Machine-learning estimates, not calculations

ML-r²SCAN+rVV10 gives Fm-3m Ir(100) on P21/c MoO2(010) a W_sep of 2.41 J/m2.
ML-r²SCAN+rVV10 gives Fm-3m Ir(100) on Fm-3m BaSe(100) (remark: this method failed a lab check: work of separation) a W_sep of 1.56 J/m2.
ML-r²SCAN+rVV10 gives P63/mmc MoTe2(0001) on P63/mmc SrIn2P2(0001) a W_sep of 0.75 J/m2.
ML-r²SCAN+rVV10 predicts that t-ZrO2(101)/CuGaSe2(101) has a W_sep of 0.62 J/m2.
ML-r²SCAN+rVV10 gives Li(110)/ferroelectric orthorhombic HfO2(110) (remark: this method failed a lab check: work of separation) a W_sep of 1.66 J/m2.
ML-r²SCAN+rVV10 gives MgAg(111)/Re(10-10) a W_sep of 2.93 J/m2.
ML-r²SCAN+rVV10 gives LaPt2(100)/ZrS(001) a W_sep of 1.38 J/m2.
ML-r²SCAN+rVV10 gives Imm2 Cu2SnTe3(010) on P4/mmm CoPt(001) a W_sep of 2.18 J/m2.
ML-r²SCAN+rVV10 gives MnIr(112)/Sr2Si(001) (remark: this method failed a lab check: work of separation) a W_sep of 2.46 J/m2.
ML-r²SCAN+rVV10 gives Yb(111)/hexagonal GaN(0001)A (remark: this method failed a lab check: work of separation) a W_sep of 3.21 J/m2.
ML-r²SCAN+rVV10 gives Nb3Te(111)/TmIn3(111) a W_sep of 2.56 J/m2.
ML-r²SCAN+rVV10 predicts that I4/mmm Ba2ZrO4(001) on Fm-3m KBr(100) has a W_sep of 0.28 J/m2.
ML-r²SCAN+rVV10 predicts that Co2B(101)/ZnGeP2(110) (remark: this method failed a lab check: work of separation) has a W_sep of 2.6 J/m2.
ML-r²SCAN+rVV10 predicts that TmMg(110)/NiSi2(110) has a W_sep of 3.38 J/m2.
ML-r²SCAN+rVV10 predicts that Y5Si3(10-10)/ZrCoBi(110) (remark: this method failed a lab check: work of separation) has a W_sep of 2.44 J/m2.
ML-r²SCAN+rVV10 predicts that Pbcn V2C(110) on Pmmn Cu3Al(100) has a W_sep of 3.63 J/m2.